Machine-learning estimates, not calculations

compound; method; remark; work of separation [J/m²]
MgCu2-type HfMo2(110)/delafossite PtCoO2(0001) stack; ML-estimated r2SCAN+rVV10; -; 6.8
AgMg(110) on YVO4(110) (zircon structure); ML-estimated r2SCAN+rVV10; this method failed a lab check: a work of adhesion's change between two substrates; 0.8